Machine-learning estimates.

ML-r2SCAN+rVV10 predicts that triclinic C₁₂H₁₆Br₂ZnCl₄Se₂ (#2) has an E_form of -0.23 eV atom⁻¹.

ML-r2SCAN+rVV10 gives orthorhombic Y₃GaO₆ (#36) an E_form of -3.50 eV atom⁻¹.